Surrogate-model predictions for materials that may not exist (not first-principles results).

| crystal | space group | system | theory | remark | result |
|---|---|---|---|---|---|
| Zn3BeSe4 | P-43m | interstitial H atom, at the defect's most favorable μ limit | ML-r²SCAN with HSE06 band edges | further charges may be stable | defect formation energy at the valence band maximum (q = +1) 0.85 eV |
| ZnPt2RhO6 | Cmmm | - | ML-r²SCAN | - | transverse sound velocity 2.64 km/s |
| La3Mg4Zn3Hg | Fm-3m | - | ML-r²SCAN | - | CIELAB lightness 84.1 |
| SrGa2(P2O7)2 | P-1 | - | ML-r²SCAN | - | energy separation to the next conduction band 1.46 eV |
| Ni8Ga | I4/mmm | - | ML-r²SCAN | - | elastic stiffness C33 283 GPa |
| MnI2 | C2/m | - | ML-r²SCAN+U+rVV10 | - | highest zone-center longitudinal optical phonon frequency 193 cm^-1 |
| LaCd2 | P6/mmm | - | ML-r²SCAN | - | LSPR quality factor −ε′/ε″ (λ = 633 nm) 0.49 |
| Cu4ZrSe4 | I-42m | - | ML-r²SCAN | - | electron density-of-states effective mass 0.68 m_0 |
| Hf(0001)/RuB2(110) (ruthenium diboride structure) stack | - | - | ML-r²SCAN+rVV10 | this method failed a lab check | contact angle 0 degrees |
| CaB2C2 | P4/mbm | - | ML-HSE06 | - | predicted smallest valence-to-conduction band separation at the same k-point 1.37 eV |
| Sr4B2TeS4O2 | Fmmm | - | ML-HSE06 | - | refraction index 2.04 |
| Pu5Rh | P4/mmm | - | ML-r²SCAN | - | spectral width of the hyperbolic regime 0.000 eV |